Learned estimates of DFT results for known or invented materials (not first-principles results).

[ML-r2SCAN with HSE06 band edges] K2Pb(SO4)2 [R-3m], N on O's site, in the growth that favours it most (remark: further charges may be stable): ΔEf(q = +2) with the Fermi energy at the VBM = 0.53 eV
[ML-r2SCAN with HSE06 band edges] Cu2HfTe3 [C2/m], thorium dopant on a copper site, in the growth limit that most favours this defect (remark: further charges may be stable): ΔEf(q = +2) with the Fermi energy at the VBM = 2.32 eV
[ML-r2SCAN with HSE06 band edges] zinc orthotitanate [P4322], nitrogen dopant on an oxygen site, in the growth limit that most favours this defect (remark: further charges may be stable): ΔEf(q = +2) with the Fermi energy at the VBM = 0.50 eV
[ML-r2SCAN with HSE06 band edges] calcium magnesium tungstate [P21/c], gold dopant on a magnesium site, in the growth limit that most favours this defect (remark: further charges may be stable): ΔEf(q = +2) with the Fermi energy at the VBM = -2.67 eV
[ML-r2SCAN+rVV10 with HSE06 band edges] ordered Zn0.6Hg0.4Se [P63mc], interstitial selenium, in the growth limit that most favours this defect (remark: further charges may be stable): ΔEf(q = +2) with the Fermi energy at the VBM = 1.24 eV
[ML-r2SCAN with HSE06 band edges] BaGe2O5 [C2/c], interstitial O, in the growth that favours it most (remark: further charges may be stable): ΔEf(q = +2) with the Fermi energy at the VBM = 0.93 eV
[ML-r2SCAN with HSE06 band edges] antimony pentasulfide [Cm], nitrogen dopant on a sulfur site, in the growth limit that most favours this defect (remark: further charges may be stable): ΔEf(q = +2) with the Fermi energy at the VBM = 2.37 eV
[ML-r2SCAN with HSE06 band edges] K3Na2LiZn6P6 [P-1], sodium vacancy, in the growth limit that most favours this defect (remark: further charges may be stable): ΔEf(q = +2) with the Fermi energy at the VBM = 1.44 eV
[ML-r2SCAN with HSE06 band edges] zirconium molybdate phosphate [Pbcn], interstitial oxygen, in the growth limit that most favours this defect (remark: further charges may be stable): ΔEf(q = +2) with the Fermi energy at the VBM = 1.28 eV
[ML-r2SCAN with HSE06 band edges] Ca2BeN2 [I4/mmm], beryllium vacancy, in the growth limit that most favours this defect (remark: further charges may be stable): ΔEf(q = +2) with the Fermi energy at the VBM = 0.63 eV
[ML-r2SCAN+rVV10 with HSE06 band edges] Mg3AsCl3 [Pm-3m], antisite arsenic on the chlorine sublattice, in the growth limit that most favours this defect (remark: further charges may be stable): ΔEf(q = +2) with the Fermi energy at the VBM = 1.25 eV
[ML-r2SCAN with HSE06 band edges] Pb4ZrSi3O12 [I4mm], antisite zirconium on the silicon sublattice, in the growth limit that most favours this defect (remark: further charges may be stable): ΔEf(q = +2) with the Fermi energy at the VBM = 1.30 eV
[ML-r2SCAN with HSE06 band edges] Si [Fd-3m], interstitial Cu, in the growth that favours it most (remark: further charges may be stable): ΔEf(q = +2) with the Fermi energy at the VBM = 1.41 eV
[ML-r2SCAN with HSE06 band edges] silver gallium selenide [I-42d], cobalt dopant on a gallium site, in the growth limit that most favours this defect (remark: further charges may be stable): ΔEf(q = +2) with the Fermi energy at the VBM = 1.14 eV
[ML-r2SCAN with HSE06 band edges] Sn3P4 [P-43m], Sn on P's site, in the growth that favours it most (remark: further charges may be stable): ΔEf(q = +2) with the Fermi energy at the VBM = 0.81 eV
[ML-r2SCAN with HSE06 band edges] ordered Cd0.5Mg0.5S [Pna21], magnesium vacancy, in the growth limit that most favours this defect (remark: further charges may be stable): ΔEf(q = +2) with the Fermi energy at the VBM = 0.63 eV
[ML-r2SCAN+rVV10 with HSE06 band edges] CuScTe2 [I-42d], interstitial scandium, in the growth limit that most favours this defect (remark: further charges may be stable): ΔEf(q = +2) with the Fermi energy at the VBM = 1.02 eV
[ML-r2SCAN with HSE06 band edges] BeO [P63mc], interstitial Be, in the growth that favours it most (remark: further charges may be stable): ΔEf(q = +2) with the Fermi energy at the VBM = -4.00 eV
[ML-r2SCAN with HSE06 band edges] scandium oxide [Ia-3], manganese dopant on a scandium site, in the growth limit that most favours this defect (remark: further charges may be stable): ΔEf(q = +2) with the Fermi energy at the VBM = -2.29 eV
[ML-r2SCAN+rVV10 with HSE06 band edges] Tl3SbSe3 [R3m], N on Se's site, in the growth that favours it most (remark: further charges may be stable): ΔEf(q = +2) with the Fermi energy at the VBM = 3.28 eV
[ML-r2SCAN with HSE06 band edges] Dy2ZnS4 [Pnma], europium dopant on a dysprosium site, in the growth limit that most favours this defect (remark: further charges may be stable): ΔEf(q = +2) with the Fermi energy at the VBM = 0.76 eV
[ML-r2SCAN+rVV10 with HSE06 band edges] Mn4Zn3Te5Se2 [P-3], manganese vacancy, in the growth limit that most favours this defect (remark: further charges may be stable): ΔEf(q = +2) with the Fermi energy at the VBM = 1.20 eV
[ML-r2SCAN with HSE06 band edges] SrSnAs2 [P21/c], interstitial arsenic, in the growth limit that most favours this defect (remark: further charges may be stable): ΔEf(q = +2) with the Fermi energy at the VBM = 1.20 eV